Neural-network predictions for known or invented materials (not first-principles results):

β-Al0.5In0.25Ga1.25O3/β-Al0.5Ga1.5O3 on β-Al1.5In0.5O3(−201) was studied in an ML model of a dielectric-dependent hybrid+SOC (remark: this method failed a lab check), where its valence-band edge of β-Al$_{0.5}$In$_{0.25}$Ga$_{1.25}$O$_3$ above that of β-Al$_{0.5}$Ga$_{1.5}$O$_3$ equals 0.16 eV. Gd$_2$MgCoO$_6$ in P2$_1$ was studied in ML-r2SCAN+U, where its shear modulus equals 82 GPa. Within ML-r2SCAN with hybrid band edges, amorphous Hf$_{0.9}$Sr$_{0.1}$O$_{1.16}$N$_{0.5}$ on a GaN substrate (remark: a learned potential made the glass; this method failed a lab check) is found to have a conduction-band edge of Hf$_{0.9}$Sr$_{0.1}$O$_{1.16}$N$_{0.5}$ above that of GaN of 1.31 eV. Pb(111) on ZrSi(210) (FeB structure) was studied in ML-r2SCAN+rVV10 (remark: this method failed a lab check), where its work of separation W$_{sep}$ equals 1.33 J m⁻². Within ML-r2SCAN meta-GGA, Mn$_2$Cu$_8$Ni$_5$Au$_5$ in P4/nmm is found to have a plasma frequency ω$_p$ of 4.98 eV. Within ML-r2SCAN with HSE06 band edges, MgCu2 on Si(110), with segregated Li (remark: this method failed a lab check) is found to have an n-type Schottky barrier of 0.50 eV. Within ML-r2SCAN+rVV10 with HSE06 band edges, F$\bar{4}$3m SiC (110) on I$\bar{4}$ InPS$_4$ (100) is found to have a valence-band edge of SiC above that of InPS$_4$ of 0.14 eV. Cd(0001) on ZnTiO3(0001) (ilmenite structure) was studied in ML-r2SCAN+rVV10 (remark: this method failed a lab check), where its work of separation W$_{sep}$ equals 0.79 J m⁻². Within ML-HSE06 hybrid DFT, La$_3$AlO$_6$(120) surface in P2/m (from the bulk band edges) is found to have an ionization energy of 6.20 eV. Within ML-r2SCAN meta-GGA, Ti$_2$Sn$_{17}$ in R$\bar{3}$m is found to have a plasma frequency ω$_p$ of 2.79 eV. La3Sn7 on AlN(10-10) was studied in ML-r2SCAN with HSE06 band edges (remark: this method failed a lab check), where its n-type Schottky barrier equals 2.53 eV. Sc$_3$CoAg in Fmmm was studied in ML-r2SCAN meta-GGA, where its bulk modulus equals 78 GPa. Within ML-r2SCAN+rVV10 with HSE06 band edges, Pnnm CaBr$_2$ (100) on C2/c PrNbO$_4$ (22$\bar{1}$) (remark: 4f levels left out) is found to have a valence-band edge of CaBr$_2$ above that of PrNbO$_4$ of 0.83 eV. Within an ML model of a dielectric-dependent hybrid+SOC, β-Al0.25In0.5Ga1.25O3/β-AlIn0.5Ga0.5O3 on β-Ga2O3(001) (remark: this method failed a lab check) is found to have a valence-band edge of β-Al$_{0.25}$In$_{0.5}$Ga$_{1.25}$O$_3$ above that of β-AlIn$_{0.5}$Ga$_{0.5}$O$_3$ of 0.16 eV. Within ML-r2SCAN+U, NaNiTc2O8 in C2/m is found to have a plasma frequency ω$_p$ of 0.75 eV. Within ML-r2SCAN meta-GGA, Cr$_3$NiN(213) surface in P2$_1$/m is found to have a r²SCAN ΔE$_{ads}$(H) of -0.80 eV. Within an ML model of a dielectric-dependent hybrid+SOC, the β-Ga$_{1.75}$Al$_{0.25}$O$_3$–β-Sc$_2$O$_3$ heterointerface on a (010) β-Al$_{0.25}$Ga$_{1.75}$O$_3$ substrate (remark: this method failed a lab check) is found to have a valence-band edge of β-Al$_{0.25}$Ga$_{1.75}$O$_3$ above that of β-Sc$_2$O$_3$ of -0.06 eV. Interstitial Ca in CaBa$_3$(CO$_3$)$_4$ in R32 was studied in ML-HSE06 hybrid DFT (remark: further charges may be stable), where its E(+1/0) - E$_{VBM}$ equals 4.47 eV. crystalline Mo3TiN4 on amorphous HfSiO4 was studied in ML-r2SCAN meta-GGA (remark: a learned potential made the glass), where its unrelaxed work of adhesion equals 1.16 J m⁻². Within ML-r2SCAN+rVV10, the P6$_3$mc InN (0001)A/P2$_1$/c HfO$_2$ (10$\bar{1}$) interface, lattice match 4 (remark: this method failed a lab check) is found to have a work of separation W$_{sep}$ of 2.07 J m⁻². InW4O4 in R-3m was studied in ML-r2SCAN meta-GGA, where its bulk modulus equals 156 GPa. the Cd$_{0.625}$Zn$_{0.375}$Se–In$_{0.1875}$Ga$_{0.8125}$As$_{0.875}$P$_{0.125}$ heterointerface on a (110) InP substrate was studied in ML-HSE06+SOC (remark: this method failed a lab check), where its conduction-band edge of In$_{0.1875}$Ga$_{0.8125}$As$_{0.875}$P$_{0.125}$ above that of Zn$_{0.375}$Cd$_{0.625}$Se equals -0.13 eV. Nd on Na's site in K5Na3Mo4O16 in P1 was studied in ML-r2SCAN with HSE06 band edges (remark: further charges may be stable; 4f levels left out), where its E(+1/0) - E$_{VBM}$ equals 4.97 eV. YZr6Sc3Ge8 in C2 was studied in ML-r2SCAN+rVV10, where its shear modulus equals 75 GPa. Mn4Al3V21Si29Ni14 in Pm was studied in ML-r2SCAN meta-GGA, where its formation energy equals -0.52 eV atom⁻¹. Within ML-r2SCAN+rVV10, the Cmmm Nb$_5$B$_6$ (010)/R3m InSe (0001) interface (remark: this method failed a lab check) is found to have a work of separation W$_{sep}$ of 2.06 J m⁻². Within an ML model of a dielectric-dependent hybrid+SOC, the Sr$_{0.5}$Pb$_{0.5}$Hf$_{0.5}$Sn$_{0.5}$O$_3$–SrTi$_{0.5}$Hf$_{0.5}$O$_3$ heterointerface on a (001) SrTiO$_3$ substrate (remark: this method failed a lab check) is found to have a valence-band edge of Sr$_{0.5}$Pb$_{0.5}$Hf$_{0.5}$Sn$_{0.5}$O$_3$ above that of SrHf$_{0.5}$Ti$_{0.5}$O$_3$ of 0.96 eV. Within ML-r2SCAN+rVV10, the P$\bar{3}$m1 Co$_2$AlSi$_2$ (11$\bar{2}$0)/P$\bar{3}$m1 ZrS$_2$ (0001) interface (remark: this method failed a lab check) is found to have a work of separation W$_{sep}$ of 0.71 J m⁻². SrLaZr2P2 in P-3m1 was studied in ML-r2SCAN meta-GGA, where its plasma frequency ω$_p$ equals 2.52 eV. amorphous Sr86Fe9Zr5 oxynitride with 50% N was studied in ML-r2SCAN meta-GGA (remark: a learned potential made the glass), where its ε(0) equals 15.6. Within ML-r2SCAN meta-GGA, the (101) surface of LaRh2Ga5 in Immm is found to have a γ$_{surf}$ of 1.18 J m⁻². Within ML-HSE06 hybrid DFT, O-site As in Ba$_3$InRhO$_6$ in R$\bar{3}$c (remark: further charges may be stable) is found to have an acceptor ionization energy (0/-1) of 1.67 eV.